Crystal, Symmetry, System, Theory, Remark, Result
GaSb (110) deposited on La2SiO5 (100), -, -, ML-r²SCAN+rVV10 with HSE06 band edges, -, E_v(GaSb) - E_v(La2SiO5) 3.4 eV
TaMo2Ti6(131) surface, C222, -, ML-DFT (r2SCAN), -, specific surface energy 2.2 J/m²
ordered CaTe0.75S0.25, P4/mmm, "neutral Ca vacancy (V_Ca), Ca-rich conditions", ML-r²SCAN+rVV10, -, E_f 5.7 eV
TiN (110)/ML WSSe (S side down), -, -, ML-r²SCAN+rVV10, -, energy per unit area to separate the interface into unrelaxed slabs 1.2 J/m²
PdCoO2 on InGaP2 (110), -, -, ML-DFT (r2SCAN), -, specific interface energy γ_i -1.8 J/m²
Zr3Co3O14, R-3m, -, ML-r²SCAN+rVV10, -, predicted energy band gap 0.0 eV
zinc metavanadate, Pbcn, Pd substituting for Zn (Pd_Zn), ML-hybrid DFT (HSE06), further charges may be stable, (+/0) CTL above the VBM 2.0 eV
Li4Ga5SnTe7(021) surface, Cmme, -, ML-DFT (r2SCAN), -, specific surface energy 0.3 J/m²
P42/mnm TaO2(100) on P42/nmc ZrO2(001), -, -, ML-r²SCAN+rVV10 with HSE06 band edges, this method failed a lab check, Φ_Bn 1.0 eV
Ga0.07As0.28S0.65 glass, -, -, ML-r²SCAN+D3, a learned potential made the glass, ΔE_f -0.1 eV per atom
"hafnium aluminum lanthanum silicon oxynitride glass (Al/(Hf+Al+La+Si) = 0.44, La/(Hf+Al+La+Si) = 0.05, Si/(Hf+Al+La+Si) = 0.05, N/(N+O) = 0.45)", -, -, ML-DFT (r2SCAN), a learned potential made the glass, total dielectric constant (electronic + ionic) 17
two-layer HfSe3, -, -, ML-r²SCAN+rVV10, this method failed a lab check, separation work 0.34 J/m²
amorphous SiO2/HfO2 interface modified by an oxide layer of 75 at.% In and 25 at.% B on a cation basis, -, -, ML-DFT (r2SCAN), a learned potential made the glass; this method failed a lab check; the HfO2 is largely crystalline, ΔVt -0.13 V
ordered Mg0.5Zn0.5Se, Cm, F substituting for Se (F_Se), ML-r²SCAN+rVV10 with HSE06 band edges, further charges may be stable, (0/-) CTL above the VBM 2.4 eV
Ti4In14Si7C, C2/m, -, ML-DFT (r2SCAN), -, rigidity modulus 30 GPa
Al0.3125Ga0.6875As/Zn0.375Cd0.25Mg0.375Se on GaAs(001), -, -, ML-HSE06 with spin–orbit coupling, this method failed a lab check, E_c(Zn0.375Cd0.25Mg0.375Se) - E_c(Al0.3125Ga0.6875As) -0.3 eV
Ti6ZnAl, P4/mmm, -, ML-DFT (r2SCAN), -, rigidity modulus 62 GPa
LiAgMgCl4, Imma, Li vacancy (V_Li), ML-r²SCAN with HSE06 band edges, further charges may be stable, (0/-) CTL above the VBM 1.2 eV
monolayer InSe on Ir(111), -, -, ML-r²SCAN+rVV10, -, energy per unit area to separate the interface into unrelaxed slabs 0.9 J/m²
KTaO3/La0.5Y0.5ScO3 on SrTiO3(001), -, -, an ML model of a dielectric-dependent hybrid with spin–orbit coupling, this method failed a lab check, E_v(KTaO3) - E_v(La0.5Y0.5ScO3) -0.2 eV
Ge2Bi7P4, Pbam, -, "ML-r²SCAN+rVV10, quasi-harmonic to first order", -, direction-averaged linear expansion coefficient α_L(300 K) computed with the r2SCAN functional 12 ppm/K
Ba6VO8, Fm-3m, -, ML-DFT (r2SCAN), -, predicted energy band gap 0.4 eV
K2Na3B3(001) surface, P4/mmm, -, ML-DFT (r2SCAN), -, specific surface energy 0.1 J/m²
Nb11V2MoRu2, R-3m, -, ML-DFT (r2SCAN), without LO-TO splitting, highest Γ-point phonon frequency 289 cm⁻¹